Machine-learning estimates, not calculations

Task: estimate the ML-predicted r2SCAN+rVV10 result for cubic LiZn(111) on a cubic La(111) substrate.
Answer: work of separation 1.5 J/m2

Q: What does ML-predicted r2SCAN+rVV10 give for P63mc CdS(11-20) on P41212 SiO2(001)?
A: The work of separation is 1.5 J/m2.

Task: estimate the ML-predicted r2SCAN+rVV10 result for cubic Ge(100) on a TiO2(100) [P42/mnm] substrate.
Answer: work of separation 0.8 J/m2

Q: What does ML-predicted r2SCAN+rVV10 give for 1T-PdTe2(0001) on a cubic CdS(111)A substrate (remark: this method failed a lab check: work of separation)?
A: The work of separation is 0.4 J/m2.

Q: What does ML-predicted r2SCAN+rVV10 give for β-W(111) on a bcc Ra(110) substrate?
A: The work of separation is 1.9 J/m2.

Q: What does ML-predicted r2SCAN+rVV10 give for Im-3m W(111) on Fm-3m KF(100) (remark: this method failed a lab check: work of separation)?
A: The work of separation is 0.7 J/m2.

Task: estimate the ML-predicted r2SCAN+rVV10 result for antiperovskite Ti3InN(111) on a tetragonal Ba2ZrO4(001) substrate (remark: this method failed a lab check: work of separation).
Answer: work of separation 1.2 J/m2

Task: estimate the ML-predicted r2SCAN+rVV10 result for Fm-3m Th(111) on F-43m ZnTe(110) (remark: this method failed a lab check: work of separation).
Answer: work of separation 1.5 J/m2

Task: estimate the ML-predicted r2SCAN+rVV10 result for tetragonal CuAl2(110) on a wurtzite CuI(10-10) substrate (remark: this method failed a lab check: work of separation).
Answer: work of separation 0.9 J/m2

Task: estimate the ML-predicted r2SCAN+rVV10 result for F-43m InP(100) on P42/nmc ZrO2(001).
Answer: work of separation 0.6 J/m2

Task: estimate the ML-predicted r2SCAN+rVV10 result for tetragonal YSi2(001) on a cubic PtP2(100) substrate (remark: this method failed a lab check: work of separation).
Answer: work of separation 2.1 J/m2

Task: estimate the ML-predicted r2SCAN+rVV10 result for Na(110) on Li-ended LiAlO2(101) (γ-LiAlO2 structure) (remark: this method failed a lab check: a work of adhesion's change between two substrates).
Answer: work of separation 0.4 J/m2